Surrogate-model predictions

Within ML-r2SCAN+rVV10, tetragonal Ni3P (110) on top of rhombohedral NiS (11-20) is found to have a work of separation of 1.79 J/m².
Within ML-r2SCAN+rVV10, La(001) on ZrSi(210) (FeB structure) (remark: this method has passed no lab check, and failed one on pairs that react) is found to have a work of separation of 2.27 J/m².
P-6m2 TaN(11-20) on Fd-3m YNi2(111) was studied in ML-r2SCAN+rVV10, where its work of separation equals 3.67 J/m².
Within ML-r2SCAN+rVV10, fcc Cu (100) on top of C40 NbGe2 (0001) is found to have a work of separation of 3.17 J/m².
Within ML-r2SCAN+rVV10, cubic ZnGa2O4 (110) on top of rock-salt LiH (100) is found to have a work of separation of 1.11 J/m².
trigonal V6C5 (0001) on top of trigonal CaMg2As2 (0001) was studied in ML-r2SCAN+rVV10 (remark: this method failed a lab check: work of separation), where its work of separation equals 1.64 J/m².
cubic SrPd2 (111) on top of cubic ZrMo2 (111) was studied in ML-r2SCAN+rVV10, where its work of separation equals 3.75 J/m².
Li (110) on a tetragonal zirconia-type ZrO2 (001) substrate was studied in ML-r2SCAN+rVV10 (remark: this method failed a lab check: a work of adhesion's change between two substrates), where its work of separation equals 1.42 J/m².
tetragonal FePt (100) on top of tetragonal TiAl (110) was studied in ML-r2SCAN+rVV10, where its work of separation equals 4.71 J/m².
hexagonal Hf (10-10) on top of anti-ThCr2Si2-type Gd2BiO2 (101) was studied in ML-r2SCAN+rVV10, where its work of separation equals 2.74 J/m².
Within ML-r2SCAN+rVV10, Pm-3n W(110) on Pna21 LiB3O5(100) (remark: this method failed a lab check: work of separation) is found to have a work of separation of 1.33 J/m².
oP10-CrB4 (001) on top of TaN (10-10) [P-62m] was studied in ML-r2SCAN+rVV10, where its work of separation equals 4.18 J/m².